Predictions of a model fitted to DFT (not calculations).

When amorphous Si71P20Cu9 oxide is calculated with ML-r2SCAN meta-GGA (remark: a learned potential made the glass), the static dielectric constant is 4.3. We ran ML-r2SCAN meta-GGA on amorphous Si49Al33B18 oxynitride with 45% N (remark: a learned potential made the glass) and found that its static dielectric constant is 7.0. When Sn₀.₇₄Zn₀.₁₈W₀.₀₈O₁.₉ glass is calculated with ML-r2SCAN meta-GGA (remark: a learned potential made the glass), the static dielectric constant is 15. We ran ML-r2SCAN meta-GGA on La₀.₄₉Zr₀.₃₅Al₀.₁₆O₁.₆₇₅ glass (remark: a learned potential made the glass) and found that its static dielectric constant is 23. We ran ML-r2SCAN meta-GGA on Ta₀.₆Si₀.₂₅Hf₀.₁₅O₂.₃ glass (remark: a learned potential made the glass) and found that its static dielectric constant is 13. We ran ML-r2SCAN meta-GGA on Ta₀.₅₄Ti₀.₃₁Nb₀.₁₅O₂.₃₄₅ glass (remark: a learned potential made the glass) and found that its static dielectric constant is 22. We ran ML-r2SCAN meta-GGA on amorphous Al oxynitride with 66% N (remark: a learned potential made the glass) and found that its static dielectric constant is 10. We ran ML-r2SCAN meta-GGA on La₀.₈₆Mg₀.₁₄O₁.₄₃ glass (remark: a learned potential made the glass) and found that its static dielectric constant is 26. We ran ML-r2SCAN meta-GGA on Lu₀.₉₃Ta₀.₀₇O₁.₅₇ glass (remark: a learned potential made the glass) and found that its static dielectric constant is 16. When amorphous C82B10Si8 at 3.424 g/cm³ is calculated with ML-r2SCAN meta-GGA (remark: a learned potential made the glass), the static dielectric constant is 12. We ran ML-r2SCAN meta-GGA on Hf₀.₄₁Sc₀.₂₆Ta₀.₂₃Ti₀.₁O₁.₉₈₅ glass (remark: a learned potential made the glass) and found that its static dielectric constant is 20. When Al₀.₅₉W₀.₃₁Hf₀.₁O₂.₀₁₅ glass is calculated with ML-r2SCAN meta-GGA (remark: a learned potential made the glass), the static dielectric constant is 9.